Estimated by a model fitted to DFT

compound  space group  system  method  remark  result
BN  F-43m  first-neighbour pair formed by one S atom in place of a host N atom and an interstitial Be atom  ML-predicted HSE06  -  charge-conserving binding energy for S_N(+1) + Be_i(0) → S_N–Be_i(+1) 0.29 eV
beta-Ga2O3  C2/m  complex of the La-on-Ga substitution and one Sn atom in place of a host Ga atom at nearest-neighbour separation  estimated HSE06  -  binding energy of the +2 complex -0.24 eV
wurtzite ZnO  P63mc  extra Na atom between lattice sites as a nearest neighbour of one Al atom in place of a host Zn atom  estimated HSE06  -  binding energy for E_F pinned at the valence band's top -0.55 eV
Al2O3  C2/m  -1 state of I interstitial, θ-phase  ML-predicted r2SCAN  -  diffusion barrier 1.07 eV
monoclinic ZrO2  -  nearest-neighbor pair of P on the Zr site and Mg at a Zr site  estimated HSE06  shallow levels aren't counted  -1/-3 charge-state transition energy above the VBM 4.46 eV
wurtzite GaN  -  Hf on Ga's site next to interstitial Mn  estimated HSE06  -  binding energy when E_F lies at the valence band's top -1.43 eV
Si  Fd-3m  mobile interstitial Ag carrying total charge 0, diamond-cubic  surrogate r2SCAN  -  energy barrier for diffusion (excluding formation) 0.37 eV
α-quartz SiO2  P3221  Al on Si's site next to interstitial O  estimated HSE06  shallow levels aren't counted  thermodynamic +1/0 level above the valence band 1.15 eV
4H-SiC  -  nearest-neighbour configuration of Be occupying one Si site and one Cl atom in place of a host Si atom  ML-estimated HSE06  -  binding energy (positive if they attract) (between neutral defects) 4.25 eV
monoclinic HfO2  P21/c  substitutional Cu on the Hf sublattice paired with Zr replacing a Hf atom  ML-HSE06  shallow levels aren't counted  0/-1 ionization level above the VBM 0.94 eV
GaAs  F-43m  migration of interstitial Mn, zinc-blende, charge +3  surrogate HSE06  -  long-range migration barrier 0.94 eV
quartz-type GeO2  -  Be_Ge-Zr_Ge complex  ML-estimated HSE06  -  energy released by the reaction Be_Ge(0) + Zr_Ge(0) → Be_Ge–Zr_Ge(0) 0.8 eV